Approximate values from a learned model.

Crystal & Method & Remark & Electron barrier [eV] \\
\hline
single-layer WSSe (S side down) in contact with Rh(100) & ML-r²SCAN+rVV10 with HSE06 band edges & this method failed a lab check & 0.80 \\
single-layer GaS in contact with VS2 & ML-r²SCAN+rVV10 with HSE06 band edges & this method failed a lab check & 1.96 \\